These calculated values have been blurred a little, so none is exact

zinc-blende ZnS, H_i interstitial beside a V_S vacancy; approximate HSE06; ε(+1/-1) above the valence band maximum 2.97 eV
zircon-type ZrSiO4, one La atom in place of a host Zr atom adjacent to the H interstitial; approximate HSE06; +2/0 ionization level above the VBM -0.04 eV